Q: What does ML-r2SCAN+rVV10 with HSE06 band edges give for cubic KHgF3(100) with a fcc copper(110) overlayer (remark: this method failed a lab check)?
A: The electron injection barrier is 0.3 eV.

Q: What does ML-r2SCAN+rVV10 with HSE06 band edges give for hexagonal BaAgP(0001) with a cubic V3Sb(110) overlayer (remark: this method failed a lab check)?
A: The electron injection barrier is 0.5 eV.

Task: estimate the ML-r2SCAN+rVV10 with HSE06 band edges result for rhombohedral NaTlO2(10-14) with a tantalum nitride (11-20) (P-62m) overlayer (remark: this method failed a lab check).
Answer: electron injection barrier -0.2 eV

Task: estimate the ML-r2SCAN+rVV10 with HSE06 band edges result for Im-3m Fe(110) on 4H SiC(11-20) (remark: this method failed a lab check).
Answer: electron injection barrier 1.5 eV

Task: estimate the ML-r2SCAN+rVV10 with HSE06 band edges result for Fd-3m LaMg2(100) on Pbcn CaB2O4(101) (remark: this method failed a lab check).
Answer: electron injection barrier 1.6 eV

Q: What does ML-r2SCAN+rVV10 with HSE06 band edges give for orthorhombic zinc chloride (010) with a cubic iron(111) overlayer (remark: this method failed a lab check)?
A: The electron injection barrier is 1.8 eV.

Task: estimate the ML-r2SCAN+rVV10 with HSE06 band edges result for cubic scandium nitride (100) with a cubic AuZn(110) overlayer (remark: this method failed a lab check).
Answer: electron injection barrier 0.0 eV

Q: What does ML-r2SCAN+rVV10 with HSE06 band edges give for zinc-blende boron nitride (110) with a bct indium(101) overlayer (remark: this method failed a lab check)?
A: The electron injection barrier is 2.1 eV.

Task: estimate the ML-r2SCAN+rVV10 with HSE06 band edges result for P-6m2 WN(10-12) on Fm-3m SrSe(100) (remark: this method failed a lab check).
Answer: electron injection barrier 0.6 eV

Q: What does ML-r2SCAN+rVV10 with HSE06 band edges give for tetragonal KAgO(101) with a L12 VRh3(110) overlayer (remark: this method failed a lab check)?
A: The electron injection barrier is 0.5 eV.

Task: estimate the ML-r2SCAN+rVV10 with HSE06 band edges result for monoclinic Ga4GeO8(20-1) with a face-centered cubic platinum(111) overlayer (remark: this method failed a lab check).
Answer: electron injection barrier 0.2 eV

Q: What does ML-r2SCAN+rVV10 with HSE06 band edges give for hexagonal zinc oxide (0001)A with an orthorhombic Y3Ge4(001) overlayer (remark: this method failed a lab check)?
A: The electron injection barrier is 0.0 eV.

Q: What does ML-r2SCAN+rVV10 with HSE06 band edges give for orthorhombic calcium metaborate (001) with a face-centered cubic gold(111) overlayer, coincidence cell 2 (remark: this method failed a lab check)?
A: The electron injection barrier is 4.2 eV.

Task: estimate the ML-r2SCAN+rVV10 with HSE06 band edges result for cubic copper tantalum selenide (100) with a face-centered cubic gold(111) overlayer (remark: this method failed a lab check).
Answer: electron injection barrier 1.3 eV

Task: estimate the ML-r2SCAN+rVV10 with HSE06 band edges result for orthorhombic strontium stannate (010) with a bcc chromium(111) overlayer (remark: this method failed a lab check).
Answer: electron injection barrier 0.1 eV

Task: estimate the ML-r2SCAN+rVV10 with HSE06 band edges result for monoclinic Sb2AsS2(20-1) with a hexagonal zinc(0001) overlayer (remark: this method failed a lab check).
Answer: electron injection barrier 0.3 eV

Task: estimate the ML-r2SCAN+rVV10 with HSE06 band edges result for hexagonal aluminum nitride (10-10) with a face-centered cubic palladium(100) overlayer, coincidence cell 2 (remark: this method failed a lab check).
Answer: electron injection barrier 3.5 eV

Task: estimate the ML-r2SCAN+rVV10 with HSE06 band edges result for orthorhombic yttrium orthoaluminate (100) with a tetragonal niobium phosphide (101) overlayer (remark: this method failed a lab check).
Answer: electron injection barrier 3.1 eV

Task: estimate the ML-r2SCAN+rVV10 with HSE06 band edges result for rhombohedral boron(10-11) with a MAX-phase Ti2GaN(0001) overlayer (remark: this method failed a lab check).
Answer: electron injection barrier 1.2 eV

Task: estimate the ML-r2SCAN+rVV10 with HSE06 band edges result for P63/mmc Sm(0001) on Fd-3m La2Zr2O7(110) (remark: this method failed a lab check; 4f levels left out).
Answer: electron injection barrier 1.1 eV

Q: What does ML-r2SCAN+rVV10 with HSE06 band edges give for tetragonal Ba3TiS5(001) with a cubic SrTl(100) overlayer (remark: this method failed a lab check)?
A: The electron injection barrier is 0.3 eV.

Q: What does ML-r2SCAN+rVV10 with HSE06 band edges give for tetragonal lead tetrafluoride (001) with a face-centered cubic platinum(111) overlayer, coincidence cell 2 (remark: this method failed a lab check)?
A: The electron injection barrier is 0.1 eV.

Q: What does ML-r2SCAN+rVV10 with HSE06 band edges give for rhombohedral lanthanum aluminate (10-11) with a cubic hafnium dodecaboride (110) overlayer, coincidence cell 4 (remark: this method failed a lab check)?
A: The electron injection barrier is 1.3 eV.

Task: estimate the ML-r2SCAN+rVV10 with HSE06 band edges result for P6/mmm ThNi2(10-10) on P-3m1 BaMg2P2(10-11), fit 3 (remark: this method failed a lab check).
Answer: electron injection barrier 0.4 eV

Q: What does ML-r2SCAN+rVV10 with HSE06 band edges give for rhombohedral sodium bifluoride (01-12) with an inverse perovskite Ti3AlN(100) overlayer (remark: this method failed a lab check)?
A: The electron injection barrier is 1.7 eV.

Q: What does ML-r2SCAN+rVV10 with HSE06 band edges give for α-SrTa2O6(100) with a cubic YPd3(110) overlayer (remark: this method failed a lab check)?
A: The electron injection barrier is 0.3 eV.

Q: What does ML-r2SCAN+rVV10 with HSE06 band edges give for orthorhombic Y3TaO7(010) with a face-centered cubic gold(110) overlayer (remark: this method failed a lab check)?
A: The electron injection barrier is 2.7 eV.

Q: What does ML-r2SCAN+rVV10 with HSE06 band edges give for P-62m Pd2Si(11-21) on Cmcm Nb3N5(110) (remark: this method failed a lab check)?
A: The electron injection barrier is 0.2 eV.

Task: estimate the ML-r2SCAN+rVV10 with HSE06 band edges result for monoclinic boron carbide (010) with a titanium disilicide (010) (Fddd) overlayer (remark: this method failed a lab check).
Answer: electron injection barrier 2.0 eV

Q: What does ML-r2SCAN+rVV10 with HSE06 band edges give for post-perovskite CaPtO3(110) with a rhombohedral trinickel diselenide (01-12) overlayer (remark: this method failed a lab check)?
A: The electron injection barrier is 2.1 eV.

Task: estimate the ML-r2SCAN+rVV10 with HSE06 band edges result for tetragonal tin dioxide (100) with an orthorhombic Cu3Sn(021) overlayer (remark: this method failed a lab check).
Answer: electron injection barrier -0.3 eV

Task: estimate the ML-r2SCAN+rVV10 with HSE06 band edges result for cubic cesium fluoride (100) with a D019 trititanium aluminide (0001) overlayer (remark: this method failed a lab check).
Answer: electron injection barrier 0.9 eV